## Pt6InIr5 (Pmmn, orthorhombic)
ML-DFT (r2SCAN) results
V/N: 15.1 Å³ per atom

## Bi7ScGe6O24 (R3, rhombohedral)
ML-r2SCANh results
V/N: 14.7 Å³ per atom